Estimates for ideal, clean interfaces

crystal & method & remark & result \\
\hline
Im-3m Ta(110) deposited on P-3m1 La2O3(0001) & estimated r2SCAN+rVV10 & this method failed a lab check: work of separation & work of interfacial separation 1.7 J m-2 \\
P4/nmm CaHI(001) deposited on P-3m1 CaMg2N2(10-11) & estimated r2SCAN+rVV10 & - & work of interfacial separation 0.26 J m-2 \\
P63/mmc Zr(10-10) deposited on R-3m GaGeTe(0001) & estimated r2SCAN+rVV10 & this method failed a lab check: work of separation & work of interfacial separation 1.74 J m-2 \\
Cc Cu2SiSe3(010) deposited on I-42d CuGaS2(101) & estimated r2SCAN+rVV10 & - & work of interfacial separation 0.39 J m-2 \\
C2/m Pt3Si(10-1) deposited on P63/mmc LiO(0001) & estimated r2SCAN+rVV10 & this method failed a lab check: work of separation & work of interfacial separation 2.93 J m-2 \\
P4/mbm Mo3B2(100) deposited on Pm-3m CsBr(100) & estimated r2SCAN+rVV10 & this method failed a lab check: work of separation & work of interfacial separation 0.93 J m-2 \\
P6/mmm LaCu2(0001) deposited on P3121 GeO2(10-10) & estimated r2SCAN+rVV10 & this method failed a lab check: work of separation & work of interfacial separation 3.77 J m-2 \\
Im-3m Nb(110) deposited on C2/m In2Si2O7(110) & estimated r2SCAN+rVV10 & this method failed a lab check: work of separation & work of interfacial separation 2.81 J m-2 \\
Fm-3m NiO(100) deposited on Fm-3m CaO(100) & estimated r2SCAN+rVV10 & - & work of interfacial separation 0.73 J m-2 \\
I4/mmm NbGa3(001) deposited on P-3m1 Ge2Sb2Te5(0001) & estimated r2SCAN+rVV10 & this method failed a lab check: work of separation & work of interfacial separation 1.02 J m-2 \\
P4/mcc NbTe4(100) deposited on P63/mmc Os(0001) & estimated r2SCAN+rVV10 & - & work of interfacial separation 1.67 J m-2 \\
I-42d CuAlS2(101) deposited on Cmcm InVO4(010) & estimated r2SCAN+rVV10 & - & work of interfacial separation 1.43 J m-2 \\
P4/mmm NbRu(111) on Pnma Nb2C(100) & estimated r2SCAN+rVV10 & - & work of interfacial separation 4.77 J m-2 \\
Hf(0001) deposited on MgB-terminated MgB2(10−14) & estimated r2SCAN+rVV10 & this method has passed no lab check, and failed one on pairs that react & work of separation (WoS) 3.66 J m-2 \\
Pm-3m NdCd(111) deposited on Fd-3m Ge(100) & estimated r2SCAN+rVV10 & this method failed a lab check: work of separation & work of interfacial separation 2.51 J m-2 \\
P63/mmc Tc(0001) deposited on P-43m Cu3TaSe4(110) & estimated r2SCAN+rVV10 & this method failed a lab check: work of separation & work of interfacial separation 1.44 J m-2 \\